Rough figures, taken from calculations and perturbed at random

Within approximate HSE06, La on Hf's site next to Si on Hf's site in HfO2 (space group Pca21) is found to have a 0/-1 level, VBM-referenced of 0.83 eV.
Within approximate HSE06, Ge on Ga's site next to a vacancy of N in wurtzite GaN is found to have an equilibrium binding energy at the conduction band's bottom of 1.28 eV.